Surrogate-model predictions

Formula; Method; Remark; Work of separation [J/m²]
SmRh(110) [Pm3̄m] on top of BN(110) [F4̄3m]; estimated r2SCAN+rVV10; this method failed a lab check: work of separation; 1.87
GeTe(100) [Fm3̄m] on top of CaS(100) [Fm3̄m]; estimated r2SCAN+rVV10; -; 0.61
SrMoO₄(001) [I4₁/a] on top of Sr₄As₂O(001) [I4/mmm]; estimated r2SCAN+rVV10; -; 0.58
Cmcm ScSi(010) on R3m RbIO3(11-20); estimated r2SCAN+rVV10; this method failed a lab check: work of separation; 2.81
CuAu(101) in contact with spinel-type ZnGa₂O₄(001); estimated r2SCAN+rVV10; this method failed a lab check: a work of adhesion's change between two substrates; 0.98
CsPbCl₃(100) [Pm3̄m] on top of Bi₂TeO₅(100) [Aem2]; estimated r2SCAN+rVV10; -; 0.38
Tb₂O₂Te(101) [I4/mmm] on top of Si(100) [Fd3̄m]; estimated r2SCAN+rVV10; -; 1.4
CuZn(110) in contact with β-YF3-type YF₃(111); estimated r2SCAN+rVV10; this method failed a lab check: a work of adhesion's change between two substrates; 0.46
CuAu(101) [P4/mmm] on top of Mo₃B₂(110) [P4/mbm]; estimated r2SCAN+rVV10; -; 3.8
Zr(101̄0) [P6₃/mmc] on top of Ca₃BN₃(110) [P4/mmm]; estimated r2SCAN+rVV10; this method failed a lab check: work of separation; 2.13
Y₂BiO₂(001) [I4/mmm] on top of NbRh₃(100) [Pm3̄m]; estimated r2SCAN+rVV10; -; 3.46
In(101) in contact with Si-terminated W5Si3-type W₅Si₃(110); estimated r2SCAN+rVV10; this method has passed no lab check, and failed one on pairs that react; 1.46
PdGa(110) [P2₁3] on top of Bi₂MgO₆(110) [P4₂/mnm]; estimated r2SCAN+rVV10; this method failed a lab check: work of separation; 4.28
PtSb(101̄1) [P6₃/mmc] on top of HgCdO₂(111̄) [C2/m]; estimated r2SCAN+rVV10; this method failed a lab check: work of separation; 1.1
FePt(001) [P4/mmm] on top of TlCl(100) [Pm3̄m]; estimated r2SCAN+rVV10; this method failed a lab check: work of separation; 0.48
C(110) [Fd3̄m] on top of BaO₂(110) [I4/mmm]; estimated r2SCAN+rVV10; -; 0.68